ML-r2SCAN+U gives Be1 Ge2 O6 Pd1 in #15 a hole effective mass of 5.7 mₑ.

ML-r2SCAN+rVV10 gives In2 O3 Te3 Zn3 in #2 a hole effective mass of 0.52 mₑ.

ML-r2SCAN+U predicts that Co4 Ge8 Mg1 O24 Sr3 in #62 has a hole effective mass of 20.8 mₑ.

ML-r2SCAN+rVV10 predicts that Be1 Cd3 Te4 in #31 has a hole effective mass of 0.63 mₑ.